Calculated results with some random noise added

With approximate HSE, we obtain for the Sc–Ti complex (Sc_Si–Ti_Si) in 4H-SiC a (-/0) charge transition level below the CBM of 3.02 eV. Calculations on the As–vacancy complex (As_Si–V_Si) in Si-I with approximate HSE yield an Eb (positive means attraction) for As_Si^{•} + V_Si′ ⇌ (As_Si-V_Si)^{×} of 1.43 eV. With approximate r²SCAN, we obtain for Pt interstitial migration in SnO2 (space group P42/mnm) (rutile, q = +2) an E_mig along [0 0 1] of 1.34 eV. Calculations on the F–H complex (F_i–H_i) in diamond-cubic Ge with approximate HSE yield an Eb (positive means attraction) for neutral pair from neutral constituents of 1.43 eV. Calculations on the Zr–Zr complex (Zr_Y–Zr_Y) in cubic Y2O3 with approximate HSE yield an Eb (positive means attraction) for Zr_Y^{•} + Zr_Y^{•} ⇌ (Zr_Y-Zr_Y)^{••} of -0.74 eV. Calculations on Ga on Al's site next to a vacancy of Al in θ-Al2O3 (space group C2/m) with approximate HSE (remark: the host may rearrange around v_Al(+1)) yield an Eb (positive means attraction) for Ga_Al^{×} + V_Al^{•} ⇌ (Ga_Al-V_Al)^{•} of -0.84 eV. With approximate r²SCAN, we obtain for P interstitial migration in Ga2O3 (space group C2/m) (β-phase, q = +5) (remark: In r2SCAN a form with the displaced host atom further from the guest, or the host further rearranged, lies up to 0.2 eV below the lowest compact form) an E_mig along [0 1 0] of 2.42 eV. Calculations on the C–Sr complex (C_O–Sr_Zr) in m-ZrO2 with approximate HSE yield a (4-/2-) charge transition level above the VBM of 4.29 eV. With approximate HSE, we obtain for the La–vacancy complex (La_Ca–V_F) in CaF2 (space group Fm-3m) a (2-/-) charge transition level above the VBM of 9.28 eV. With approximate HSE, we obtain for Ba on Hf's site next to Si on Hf's site in monoclinic HfO2 (space group P21/c) (remark: the host may rearrange around Ba_Hf–Si_Hf(0)) a (2-/0) charge transition level below the CBM of 3.87 eV. Calculations on the Hf–vacancy pair moving on the Ti sublattice in TiO2 (space group I41/amd) (anatase, q = -4) with approximate r²SCAN (remark: The r2SCAN search in 216 sites also met a path whose top is at only about 2.3 eV) yield a migration energy for two-dimensional diffusion in the (1 0 -1) plane of 2.66 eV. Calculations on P on Ge's site next to a vacancy of Si in zinc-blende SiGe (space group F-43m) (an ordered alloy) with approximate HSE yield a (0/+) charge transition level above the VBM of 0.04 eV. Calculations on the Zn–vacancy pair moving on the Al sublattice in AlAs (space group F-43m) (zinc-blende, q = -4) with approximate r²SCAN (remark: The guest and the vacancy have formal charges of one sign, so they may repel, and be kept together only by the definition) yield a 3D migration barrier of 1.42 eV. Calculations on the Sc–Zn complex (Sc_Ga–Zn_Ga) in hexagonal GaN with approximate HSE yield an Eb (positive means attraction) for neutral pair from neutral constituents of -0.11 eV. With approximate HSE, we obtain for the W–H complex (W_In–H_i) in bixbyite In2O3 (space group Ia-3) an Eb (positive means attraction) for W_In^{•••} + H_i^{•} ⇌ (W_In-H_i)^{••••} of -0.75 eV. With approximate HSE, we obtain for the Ga–S complex (Ga_Al–S_N) in 2H-AlN an Eb (positive means attraction) for Ga_Al^{×} + S_N^{×} + e⁻ ⇌ (Ga_Al-S_N)′ of 0.63 eV.